Compound  Functional  Segregation free energy at grain boundaries (ΔF_seg) [eV]
Ru alloyed with Mo (T = 800 K)  ML-DFT-r2SCAN  -0.2
Ni alloyed with B (T = 900 K)  ML-DFT-r2SCAN  -1.6
Al alloyed with Tc (T = 800 K)  ML-DFT-r2SCAN  -0.3
F in Rh at 750 K  ML-DFT-r2SCAN  -1.4